crystal; symmetry; system; functional; tunnelling percent of conductivity
Fe2CoF6; Cm; at 300 K; ML-r²SCAN+U; 9.7
Sr2SiSe2S2; P2_1/m; at 300 K; ML-r²SCAN+rVV10; 17.7
AgTmGeTe4; I-4; at 300 K; ML-r²SCAN+rVV10; 9.3
Tl2HfO3; P2_1/m; at 300 K; ML-r²SCAN+rVV10; 11.9
PdOSe; P1; at 300 K; ML-r2SCAN meta-GGA; 1.2
Ta7TiV3BiO27; P2/c; at 300 K; ML-r2SCAN meta-GGA; 25.5
LiCa3Be3(BO3)3F4; R3m; at 300 K; ML-r2SCAN meta-GGA; 20.7
Al3SbO7; Cmcm; at 300 K; ML-r2SCAN meta-GGA; 7.7
AgSiAsO5; C2/c; at 300 K; ML-r2SCAN meta-GGA; 11.8
Ba2BiCrO6; Cmc2_1; at 300 K; ML-r²SCAN+U; 23.9
ZrNI; Pmmn; at 300 K; ML-r²SCAN+rVV10; 0.9
Na6CoSe4; P6_3mc; at 300 K; ML-r2SCAN meta-GGA; 21.6
Mg5Cr3O12Cl; P63; at 300 K; ML-r²SCAN+U; 23.4
SrCa(TiO3)2; Pmc21; at 300 K; ML-r2SCAN meta-GGA; 33.4
Sr7Be2N6; C2/m; at 300 K; ML-r2SCAN meta-GGA; 15.8
NbWSe9; I-4; at 300 K; ML-r2SCAN meta-GGA; 6.9
Al3InSiO8; R-3; at 300 K; ML-r2SCAN meta-GGA; 3.8
ordered BaTe0.75S0.25; Pmmm; at 300 K; ML-r²SCAN+rVV10; 4.6
CsTiF4; P4/nmm; at 300 K; ML-r²SCAN+U; 27.8
Co2Sn3Te3; R-3; at 300 K; ML-r2SCAN meta-GGA; 2.8
Zn2SnSiN4; Pmn21; at 300 K; ML-r2SCAN meta-GGA; 0.1
BaSbS2F; P-1; at 300 K; ML-r2SCAN meta-GGA; 12.0
TlCaF5; C2/c; at 300 K; ML-r2SCAN meta-GGA; 35.4
MgGa2GeO6; C2/c; at 300 K; ML-r2SCAN meta-GGA; 7.3